Please note that all values here are machine-learned estimates of the indicated method's results, not actual calculations or measurements. Some random noise has been added.

For the Ni3Ge/Si(110) heterointerface hosting a single Na interstitial (remark: an idealized interface), ML-r2SCAN gives the dopant segregation energy (positive if the dopant prefers the semiconductor interior to every interface site) as -1.7 eV.
Property: dopant segregation energy (best interface site relative to the semiconductor interior, negative if the interface is preferred); system: an extra Ti atom between lattice sites at the plane of contact between PdGe and Si(111) (remark: an idealized interface); ML-r2SCAN value: -1.98 eV.
Entry for substitutional B on the Mo site as a nearest neighbour of Cl at a site normally held by S in monolayer MoS2 (remark: all defects neutral): ML-HSE06 defect-pair binding energy = about 2.83 eV.
The ML-r2SCAN functional places the interfacial segregation energy for one Al atom in an interstitial position at the interface of Si(111) with an overlayer of HfGe (remark: an idealized interface) at -2.9 eV.
When Pt(001) bonded to β-silicon nitride-type Si3N4(0001) with 4.7e14 atoms/cm² of O in between (remark: not checked against measurements) is treated with ML-r2SCAN, the relaxed separation energy per unit area is 1.3 J/m².
For one Na atom in place of a host Si atom in the first coordination shell of one Al atom in place of a host Ge atom in SiGe (F-43m) (remark: all defects neutral), ML-HSE06 gives the binding energy as 0.94 eV.
With exchange and correlation described by ML-HSE06, the pairing energy (isolated neutral defects minus neutral pair, positive if bound) for the Be-on-Si substitution next to a single B interstitial in SiGe, ordered as zinc blende (the real alloy is random) is 2.28 eV.
Property: impurity-modified work of separation; system: Ir(001) on rutile-type RuO2(110) with Zr at a dose of 7.7e14 cm^-2 where the two meet (remark: not checked against measurements); ML-r2SCAN value: 3.56 J/m².
For interstitial C placed at the amorphous Al0.6Hf0.4O1.7-on-SiGe(001) interface (remark: an idealized interface; a learned potential made the glass), the ML-r2SCAN interface segregation energy (referenced to the dopant inside the semiconductor, negative if the best interface site attracts it) is -0.8 eV.
Method: ML-r2SCAN+rVV10; property: interfacial work of separation; structure: an overlayer of Al3Sc(111) on C54-type TiSi2(111) with an amount of B equivalent to 1/3 ML at the buried interface (remark: this method has passed no lab check, and failed one on pairs that react); value: about 2.4 J/m².
When Si (Fd-3m) containing a single Na interstitial attached to the As3V cluster is treated with ML-HSE06, the trap binding energy (last interstitial only, all species neutral, positive if trapped) is 2.58 eV.
